Machine-learning estimates, not calculations

Task: estimate the ML-r2SCAN+rVV10 result for Fm-3m InTe(100) on P63/mmc Zr(0001).
Answer: ideal work of separation (W_sep) 2.4 J/m²

Q: What does ML-r2SCAN+rVV10 give for a hexagonal Ti3Al(10-10)/cubic Ir(111) junction?
A: The ideal work of separation (W_sep) is 5.7 J/m².

Q: What does ML-r2SCAN+rVV10 give for Cmcm ScSi(001) on R-3m YOF(0001) (remark: this method failed a lab check: work of separation)?
A: The ideal work of separation (W_sep) is 0.7 J/m².

Q: What does ML-r2SCAN+rVV10 give for a rhombohedral Ti5Al2C3(0001)/cubic LiTl(100) junction?
A: The ideal work of separation (W_sep) is 2.6 J/m².

Q: What does ML-r2SCAN+rVV10 give for a cubic LaSb(100)/hexagonal Zr(0001) junction?
A: The ideal work of separation (W_sep) is 2 J/m².

Task: estimate the ML-r2SCAN+rVV10 result for a hexagonal CuI(0001)B/rhombohedral RbDyS2(0001) junction.
Answer: ideal work of separation (W_sep) 0.3 J/m²

Q: What does ML-r2SCAN+rVV10 give for a cubic VIr3(111)/hexagonal MoS2(0001) junction (remark: this method failed a lab check: work of separation)?
A: The ideal work of separation (W_sep) is 1.7 J/m².

Q: What does ML-r2SCAN+rVV10 give for a tetragonal Fe2B(001)/hexagonal Sr(0001) junction?
A: The ideal work of separation (W_sep) is 2.3 J/m².